# Approximate values from a learned model for possibly hypothetical materials (not simulated directly)

BeB2S4 [Pc], Be_i migration, ion charge: 2, path: the easiest; ML-r2SCAN+rVV10 on a learned potential's paths; migration barrier: 0.59 eV
Li2MgSiTe4 [I-42m], Li vacancy (V_Li) diffusion, ion charge: 1, path: the easiest; ML-r2SCAN+rVV10 on a learned potential's paths; migration barrier: 0.58 eV
BaMgAgSn2 [I-4m2], Ag_i migration, path: the easiest; ML-r2SCAN on a learned potential's paths; migration barrier: 0.25 eV
Si5Nb2 [C2/c], Si migration by the vacancy mechanism, path: the easiest; ML-r2SCAN on a learned potential's paths; migration barrier: 0.40 eV
KBiP2S6 [P21], Bi migration by the vacancy mechanism, charge: 2, path: the easiest; ML-HSE06 on a learned potential's paths; migration barrier: 1.26 eV
beryllium selenide (BeSe) [P63mc], Se_i migration, path: the easiest; ML-HSE06 on a learned potential's paths; migration barrier: 0.26 eV
Lu2MgTe4 [Fd-3m], Lu migration by the interstitial mechanism, charge: 1, path: the easiest; ML-r2SCAN+rVV10 on a learned potential's paths; migration barrier: 1.25 eV
CaCuP [P-6m2], P vacancy (V_P) diffusion, path: the easiest; ML-r2SCAN+rVV10 on a learned potential's paths; migration barrier: 1.81 eV
Sr2MnO4 [I41/acd], Sr_i migration, ion charge: 2, path: the easiest; ML-HSE06 on a learned potential's paths; migration barrier: 0.95 eV
titanium disilicide (TiSi2) [Cmcm], Si_i migration, path: the easiest; ML-r2SCAN on a learned potential's paths; migration barrier: 0.69 eV
lithium gallate (LiGaO2) [R-3m], Li_i migration, ion charge: 1, path: the easiest; ML-r2SCAN on a learned potential's paths; migration barrier: 0.28 eV
AgAlS2 [I-42d], Ag migration by the interstitial mechanism, charge: 1, path: the easiest; ML-HSE06 on a learned potential's paths; migration barrier: 0.08 eV
Al4Ge3 [R-3m], Al vacancy (V_Al) diffusion, path: the easiest; ML-r2SCAN on a learned potential's paths; migration barrier: 0.49 eV
Bi6MoO12 [R-3], Bi vacancy (V_Bi) diffusion, ion charge: 1, path: the easiest; ML-HSE06 on a learned potential's paths; migration barrier: 1.38 eV
K5MnIn2Ni2F17 [C222], K migration by the vacancy mechanism, charge: 1, path: the easiest; ML-HSE06 on a learned potential's paths; migration barrier: 0.65 eV
zinc telluride (ZnTe), Te_i migration, path: the easiest; ML-r2SCAN+rVV10 on a learned potential's paths; migration barrier: 0.07 eV